Estimated by a model fitted to DFT

{"compound": "hexagonal NiSb(10-10)/tetragonal CuGaS2(110)", "method": "ML-estimated r2SCAN+rVV10", "remark": "this method failed a lab check: work of separation", "work of separation per unit area [J/m²]": 0.88}
{"compound": "CrB-type NiB(010)/rhombohedral RbLaS2(10-14)", "method": "ML-estimated r2SCAN+rVV10", "remark": "this method failed a lab check: work of separation", "work of separation per unit area [J/m²]": 0.79}
{"compound": "TiAl(101) on a fluorite-type CaF2(110) substrate", "method": "ML-estimated r2SCAN+rVV10", "remark": "this method failed a lab check: a work of adhesion's change between two substrates", "interface separation energy [J/m²]": 0.62}
{"compound": "P63/mmc Ti3AlC2(0001) on C2/m CuAl(10-1)", "method": "ML-estimated r2SCAN+rVV10", "work of separation per unit area [J/m²]": 3.65}
{"compound": "cubic PbSe(111)/trigonal BaMg2As2(0001)", "method": "ML-estimated r2SCAN+rVV10", "work of separation per unit area [J/m²]": 0.86}
{"compound": "Au(001) on a W-terminated CuAl2-type W2B(001) substrate", "method": "ML-estimated r2SCAN+rVV10", "remark": "this method has passed no lab check, and failed one on pairs that react", "interface separation energy [J/m²]": 4.05}
{"compound": "Sc(0001) on a δ-MoN-type MoN(10−10) substrate", "method": "ML-estimated r2SCAN+rVV10", "remark": "this method has passed no lab check, and failed one on pairs that react", "interface separation energy [J/m²]": 3.83}
{"compound": "rhombohedral Ti8C5(01-12)/cubic CdS(100)", "method": "ML-estimated r2SCAN+rVV10", "remark": "this method failed a lab check: work of separation", "work of separation per unit area [J/m²]": 2.58}
{"compound": "Im-3m Ra(110) on Pm-3n Nb3Au(100)", "method": "ML-estimated r2SCAN+rVV10", "work of separation per unit area [J/m²]": 1.83}
{"compound": "monoclinic SrNb2O6(011)/orthorhombic RbO(011)", "method": "ML-estimated r2SCAN+rVV10", "work of separation per unit area [J/m²]": 0.74}
{"compound": "hexagonal Pt2Si3(0001)/hexagonal Hf3Al3C5(0001)", "method": "ML-estimated r2SCAN+rVV10", "work of separation per unit area [J/m²]": 3.03}
{"compound": "Pnma SrHfO3(010) on I-4 ZnGa2Se4(001)", "method": "ML-estimated r2SCAN+rVV10", "work of separation per unit area [J/m²]": 1.28}
{"compound": "cubic YB12(100)/α-Ti3SiC2(0001)", "method": "ML-estimated r2SCAN+rVV10", "work of separation per unit area [J/m²]": 5.15}
{"compound": "Co(0001) on a Ti-terminated aluminium diboride-type TiB2(0001) substrate", "method": "ML-estimated r2SCAN+rVV10", "remark": "this method has passed no lab check, and failed one on pairs that react", "interface separation energy [J/m²]": 5.27}
{"compound": "body-centered cubic Mo(100)/hexagonal TaSi2(10-10)", "method": "ML-estimated r2SCAN+rVV10", "work of separation per unit area [J/m²]": 5.05}
{"compound": "fluorite-type RaF2(111)/hexagonal ZnS(0001)B", "method": "ML-estimated r2SCAN+rVV10", "work of separation per unit area [J/m²]": 0.91}
{"compound": "Pm-3m VTc(110) on Fm-3m KBr(100)", "method": "ML-estimated r2SCAN+rVV10", "remark": "this method failed a lab check: work of separation", "work of separation per unit area [J/m²]": 0.45}
{"compound": "cubic LiBr(100)/trigonal CaI2(0001)", "method": "ML-estimated r2SCAN+rVV10", "work of separation per unit area [J/m²]": 0.18}
{"compound": "Al(111) on a MnP-type NiSi(111) substrate", "method": "ML-estimated r2SCAN+rVV10", "remark": "this method has passed no lab check, and failed one on pairs that react", "interface separation energy [J/m²]": 2.67}
{"compound": "cubic LaRu2(110)/orthorhombic CaSnO3(100)", "method": "ML-estimated r2SCAN+rVV10", "remark": "this method failed a lab check: work of separation", "work of separation per unit area [J/m²]": 2.88}
{"compound": "Fm-3m K2SnCl6(110) on P42/mnm RuIn3(101)", "method": "ML-estimated r2SCAN+rVV10", "work of separation per unit area [J/m²]": 0.9}
{"compound": "Mo(110) on a CuAl2-type Ni2B(101) substrate", "method": "ML-estimated r2SCAN+rVV10", "remark": "this method has passed no lab check, and failed one on pairs that react", "interface separation energy [J/m²]": 4.98}
{"compound": "tetragonal BaO2(001)/kesterite-type Cu2ZnSnS4(100)", "method": "ML-estimated r2SCAN+rVV10", "work of separation per unit area [J/m²]": 0.33}
{"compound": "hexagonal Ta3AlC2(0001)/trigonal HfS2(0001)", "method": "ML-estimated r2SCAN+rVV10", "remark": "this method failed a lab check: work of separation", "work of separation per unit area [J/m²]": 1.77}
{"compound": "trigonal Te(10-10)/hexagonal InGaO3(0001)", "method": "ML-estimated r2SCAN+rVV10", "work of separation per unit area [J/m²]": 0.32}
{"compound": "orthorhombic MgB4(001)/monoclinic Al2O3(100)", "method": "ML-estimated r2SCAN+rVV10", "work of separation per unit area [J/m²]": 0.89}
{"compound": "tetragonal Cu2CdSiTe4(001)/cubic PbTiO3(100)", "method": "ML-estimated r2SCAN+rVV10", "work of separation per unit area [J/m²]": 0.57}
{"compound": "fcc Cu(110)/cubic CoSi(110)", "method": "ML-estimated r2SCAN+rVV10", "work of separation per unit area [J/m²]": 3.34}
{"compound": "orthorhombic BaI2(001)/zircon-type TbAsO4(110)", "method": "ML-estimated r2SCAN+rVV10", "work of separation per unit area [J/m²]": 0.49}
{"compound": "orthorhombic Nb5B6(010)/orthorhombic SnS(100)", "method": "ML-estimated r2SCAN+rVV10", "remark": "this method failed a lab check: work of separation", "work of separation per unit area [J/m²]": 2.61}
{"compound": "A15 W(100)/FeSi-type PdGa(100)", "method": "ML-estimated r2SCAN+rVV10", "work of separation per unit area [J/m²]": 4.2}
{"compound": "hexagonal SrPd5(10-10)/hexagonal MgTe(10-10)", "method": "ML-estimated r2SCAN+rVV10", "remark": "this method failed a lab check: work of separation", "work of separation per unit area [J/m²]": 1.62}